Estimated by a model fitted to DFT

monoclinic Pt5Se4(001) with a tetragonal NbP(001) overlayer; ML-predicted r²SCAN+rVV10; interface separation energy: 3.01 J m⁻²
Pm-3m SrHg(110) on Cmce CoGe2(111); ML-predicted r²SCAN+rVV10; interface separation energy: 1.83 J m⁻²
tetragonal TiAlN2(001) [rock salt (100)] with a rhombohedral As(0001) overlayer; ML-predicted r²SCAN+rVV10; interface separation energy: 1.35 J m⁻²
Li(110) bonded to Si-terminated X1 oxyorthosilicate-type La2SiO5(010); ML-predicted r²SCAN+rVV10 (remark: this method failed a lab check: a work of adhesion's change between two substrates); work of interfacial separation per unit area: 1.03 J m⁻²
TaN(11-20) (P-6m2) with an orthorhombic Ru2Si(010) overlayer; ML-predicted r²SCAN+rVV10; interface separation energy: 4.03 J m⁻²
Pm-3m BaNbO3(100) on P6/mmm LaZn5(10-10); ML-predicted r²SCAN+rVV10; interface separation energy: 2.29 J m⁻²
tetragonal MnAl(001) with a tetragonal TiAl3(101) overlayer; ML-predicted r²SCAN+rVV10; interface separation energy: 3.72 J m⁻²
Fm-3m Ir(111) on P-3m1 Ta2C(10-10); ML-predicted r²SCAN+rVV10; interface separation energy: 6.44 J m⁻²
orthorhombic Au2O3(010) with an orthorhombic Ta3N5(001) overlayer; ML-predicted r²SCAN+rVV10; interface separation energy: 3.4 J m⁻²
monoclinic Ni3Sn4(001) with a cubic La(100) overlayer; ML-predicted r²SCAN+rVV10; interface separation energy: 2.45 J m⁻²
hexagonal BN(0001) with a chalcopyrite ZnSnSb2(110) overlayer; ML-predicted r²SCAN+rVV10; interface separation energy: 0.26 J m⁻²
hexagonal WS2(0001) with a γ-AgI(111)B overlayer; ML-predicted r²SCAN+rVV10; interface separation energy: 0.19 J m⁻²